Machine-learning estimates, not calculations

TiSi$_2$(010) [Fddd] deposited on As$_2$Te$_3$(001) [C2/m] by surrogate r2SCAN+rVV10 (remark: this method failed a lab check: work of separation) → work of separation (WoS) 1.13 J m⁻²
TaB(111) [Cmcm] deposited on AgCoO$_2$(0001) [P6$_3$/mmc] by surrogate r2SCAN+rVV10 (remark: this method failed a lab check: work of separation) → work of separation (WoS) 2.56 J m⁻²
B-terminated TaB$_2$(0001) (aluminium diboride type) covered by Fe(110) by surrogate r2SCAN+rVV10 (remark: this method has passed no lab check, and failed one on pairs that react) → interfacial cleavage energy 4.37 J m⁻²
TiC(100) [Fm$\bar{3}$m] deposited on CuI(10$\bar{1}$0) [P6$_3$mc] by surrogate r2SCAN+rVV10 (remark: this method failed a lab check: work of separation) → work of separation (WoS) 0.71 J m⁻²
Ta$_2$Si(112) (CuAl2 type) covered by Al(111) by surrogate r2SCAN+rVV10 (remark: this method has passed no lab check, and failed one on pairs that react) → interfacial cleavage energy 3.01 J m⁻²
MgI$_2$(0001) [P$\bar{3}$m1] deposited on ZnSiO$_3$(100) [C2/c] by surrogate r2SCAN+rVV10 → work of separation (WoS) 0.37 J m⁻²
Pm-3m SrMg(111) on P6/mmm CoSn(20-21) by surrogate r2SCAN+rVV10 → work of separation (WoS) 1.91 J m⁻²
Fm-3m NdTe(100) on I41/amd BaCu2O2(001) by surrogate r2SCAN+rVV10 (remark: this method failed a lab check: work of separation) → work of separation (WoS) 1.4 J m⁻²